At the ML-r²SCAN level, LaLu2N3 (space group #225) shows a hole density of states mass of 1.49 m_e. According to ML-r2SCAN+rVV10, Na2CdSiS4 (space group #82) has a hole density of states mass of 2.08 m_e.